compound & symmetry & system & method & IP [eV] \\
\hline
Cs$_{2}$Li$_{2}$CuGaS$_{4}$ & Ibam & (001) slab & ML-DFT-r2SCAN & 1.8 \\
Ra$_{2}$ZrO$_{4}$ & Pnma & (210) slab & ML-r2SCAN+rVV10 & 4.9 \\